Estimated by a model fitted to DFT

| compound | method | work of separation [J m-2] |
|---|---|---|
| Pt2Ge (11-21) (P-62m)/Na (111) (Im-3m) junction | surrogate r2SCAN+rVV10 | 1.73 |
| Pm-3m TiIr3(100) on P63/mcm Hf5Si3(10-10) | surrogate r2SCAN+rVV10 | 6.04 |